Estimated by a model fitted to DFT

- film of Mo(111) [Im-3m] on Tb₂O₂Te(103) [I4/mmm]: estimated r²SCAN+rVV10 (remark: this method failed a lab check: work of separation) work of separation 1.91 J/m²
- film of Cu₂ZnSiS₄(010) [Pmn2₁] on Bi₂Se₃(0001) [R-3m]: estimated r²SCAN+rVV10 work of separation 0.27 J/m²
- film of Ti(0001) [P6₃/mmc] on Pb₂OClF(010) [Cmme]: estimated r²SCAN+rVV10 (remark: this method failed a lab check: work of separation) work of separation 1.2 J/m²
- P-4m2 AlGaAs2(100) [zincblende (110)] on Immm LiC(101): estimated r²SCAN+rVV10 work of separation 0.68 J/m²
- Sn(100) on TaSi2(11−21) (C40 structure): estimated r²SCAN+rVV10 (remark: this method has passed no lab check, and failed one on pairs that react) work of separation 1.73 J/m²
- film of Sm(0001) [P6₃/mmc] on Mo₂C(101) [Pbcn]: estimated r²SCAN+rVV10 work of separation 3.77 J/m²
- film of Pd₂Si(0001) [P-62m] on Hf₂N₂S(0001) [P-3m1]: estimated r²SCAN+rVV10 (remark: this method failed a lab check: work of separation) work of separation 1.81 J/m²
- P63/mmc Co(0001) on P63/mmc ZrNi3(0001): estimated r²SCAN+rVV10 work of separation 4.08 J/m²
- film of Th(111) [Fm-3m] on PdCoO₂(0001) [R-3m]: estimated r²SCAN+rVV10 work of separation 5.64 J/m²
- film of LuS(100) [Fm-3m] on MgO(100) [Fm-3m]: estimated r²SCAN+rVV10 (remark: this method failed a lab check: work of separation) work of separation 0.45 J/m²
- film of HfC(100) [Fm-3m] on Ba₃In₂O₆(001) [I4/mmm]: estimated r²SCAN+rVV10 (remark: this method failed a lab check: work of separation) work of separation 1.03 J/m²
- P-3m1 TiSe2(0001) on R-3 Te4O9(0001): estimated r²SCAN+rVV10 (remark: this method failed a lab check: work of separation) work of separation 0.3 J/m²